Rh on the Mg site (Rh_Mg) in rhombohedral ordered Mg0.5Cd0.5Se0.5S0.5 (R3m, #160) was studied in ML-r2SCAN with HSE06 band edges (remark: further charges may be stable), where its (+1/0) thermodynamic transition level above the valence band edge equals 0.61 eV.
Within ML-r2SCAN+rVV10 with HSE06 band edges, Si on the Al site (Si_Al) in rhombohedral CdAlSbS (R3m, #160) (remark: further charges may be stable) is found to have a (+1/0) thermodynamic transition level above the valence band edge of 1.01 eV.
F on the O site (F_O) in tetragonal ordered PbZr0.5Ti0.5O3 (P4mm, #99) was studied in ML-HSE06 (remark: further charges may be stable), where its (+1/0) thermodynamic transition level above the valence band edge equals 2.85 eV.
Si on the Al site (Si_Al) in trigonal MgAl2C2 (P-3m1, #164) was studied in ML-r2SCAN with HSE06 band edges (remark: further charges may be stable), where its (+1/0) thermodynamic transition level above the valence band edge equals 2.52 eV.
Interstitial Cl in KCaCl3 (Cmcm) was studied in ML-r2SCAN with HSE06 band edges (remark: further charges may be stable), where its (+1/0) thermodynamic transition level above the valence band edge equals 1.72 eV.
Interstitial N (N_i) in tetragonal CaSnN2 (I-42d, #122) was studied in ML-r2SCAN with HSE06 band edges (remark: further charges may be stable), where its (+1/0) thermodynamic transition level above the valence band edge equals 1.45 eV.
Li on the Zn site (Li_Zn) in schafarzikite-type ZnSb2O4 was studied in ML-HSE06 (remark: further charges may be stable), where its (+1/0) thermodynamic transition level above the valence band edge equals 0.26 eV.
Cl on the Se site (Cl_Se) in orthorhombic Na2PtSe2 (Cmc2_1, #36) was studied in ML-HSE06 (remark: further charges may be stable), where its (+1/0) thermodynamic transition level above the valence band edge equals 1.13 eV.
Within ML-DD-RSH-CAM, a S vacancy (V_S) in cubic BaS (Fm-3m, #225) (remark: further charges may be stable) is found to have a (+1/0) thermodynamic transition level above the valence band edge of 3.52 eV.
Within ML-DD-RSH-CAM, a Se vacancy (V_Se) in rhombohedral HoAsSe3 (R3m, #160) (remark: further charges may be stable; 4f levels left out) is found to have a (+1/0) thermodynamic transition level above the valence band edge of 0.88 eV.
Within ML-r2SCAN with HSE06 band edges, an O vacancy (V_O) in cubic Ti2In2O7 (Fd-3m, #227) (remark: further charges may be stable) is found to have a (+1/0) thermodynamic transition level above the valence band edge of 3.19 eV.
Within ML-HSE06, antisite Br on the Eu sublattice (Br_Eu) in hexagonal Eu4OBr6 (P6_3mc, #186) (remark: further charges may be stable) is found to have a (+1/0) thermodynamic transition level above the valence band edge of 0.57 eV.